Estimates from a network trained on simulations for real and hypothetical materials (not simulated directly):

1L GaSe/WSi2(110) was studied in ML-r2SCAN+rVV10, where its energy per unit area to separate the interface into unrelaxed slabs equals 0.61 J m⁻².

Within ML-r2SCAN+rVV10, 1L PbI2/Pd(110) is found to have an energy per unit area to separate the interface into unrelaxed slabs of 1.54 J m⁻².

Within ML-r2SCAN+rVV10, 1L MoTe2/Zn(0001) is found to have an energy per unit area to separate the interface into unrelaxed slabs of 0.47 J m⁻².

Within ML-r2SCAN+rVV10, 1L PtSe2/In(001) is found to have an energy per unit area to separate the interface into unrelaxed slabs of 0.51 J m⁻².

Within ML-r2SCAN+rVV10, 1L MoSe2/Zn(10-10) is found to have an energy per unit area to separate the interface into unrelaxed slabs of 0.43 J m⁻².

Within ML-r2SCAN+rVV10, monolayer MoS2 on Sb(01-12) is found to have an energy per unit area to separate the interface into unrelaxed slabs of 0.36 J m⁻².

Within ML-r2SCAN+rVV10, 1L α-In2Se3 (tetrahedral In down)/Nb(100) is found to have an energy per unit area to separate the interface into unrelaxed slabs of 5.86 J m⁻².

1L ZrNCl/1T-TaSe2 was studied in ML-r2SCAN+rVV10, where its energy per unit area to separate the interface into unrelaxed slabs equals 0.24 J m⁻².

Within ML-r2SCAN+rVV10, 1L MoSSe (Se side down)/VS2 is found to have an energy per unit area to separate the interface into unrelaxed slabs of 0.35 J m⁻².

Within ML-r2SCAN+rVV10, 1L ZrS3/RuAl(110) is found to have an energy per unit area to separate the interface into unrelaxed slabs of 3.34 J m⁻².

Within ML-r2SCAN+rVV10, monolayer antimonene on Zr(0001) is found to have an energy per unit area to separate the interface into unrelaxed slabs of 2.39 J m⁻².

monolayer MoSe2 on Hf(0001) was studied in ML-r2SCAN+rVV10, where its energy per unit area to separate the interface into unrelaxed slabs equals 2.11 J m⁻².